We used a machine-learned model to estimate what the named method would give for every value below; these are not calculations or measurements. Some random noise has been added.

We consider a single Y atom replacing Si in the first coordination shell of Be substituting for Ge in SiGe, for which the estimated HSE06 binding energy (separated minus paired, all defects neutral) is 2.0 eV.
According to estimated r2SCAN, the energy of segregation (dopant at the optimal interface site minus dopant in the semiconductor) for a single N interstitial sitting between the GdSi2 (ThSi2 type) film and the Si(001) surface (remark: an idealized interface) equals -2.7 eV.
Turning to an interface holding F at a coverage of 1/3 ML between CuAu(101) and MoO2(-101) (tugarinovite structure) (remark: not checked against measurements), the estimated r2SCAN relaxed film-substrate work of separation amounts to about 0.8 J/m².
Density functional theory with estimated HSE06 puts the defect binding energy (pair and separate parts all uncharged, positive means bound) for substitutional Re on the Ge site directly beside a substitutional Si atom in germanium at 0.1 eV.
Estimated HSE06 puts the pairing energy (isolated neutral defects minus neutral pair, positive if bound) for substitutional Ni on the W site as a nearest neighbour of one Nb atom in place of a host W atom in WSe2 (P63/mmc) at about 0.31 eV.
The entry for the complex formed when the Hf_i defect joins a vacancy with three As on neighbouring lattice sites in germanium records the estimated HSE06 neutral-interstitial binding energy as 2.1 eV.
For a system consisting of the defect in silicon made by adding a single C interstitial to the dopant-decorated vacancy N2V (remark: all defects neutral), the estimated HSE06 stepwise interstitial binding energy is 2.2 eV.
If you need the neutral-pair binding energy for Nb substituting for Si directly beside a substitutional Ti atom in silicon, estimated HSE06 gives about 2.2 eV.
Going by estimated HSE06, the pair binding strength (energy by which the neutral pair lies below its separate neutral constituents) for the Br-on-O substitution next to Nb substituting for Hf in polar orthorhombic HfO2 should be 1.1 eV.
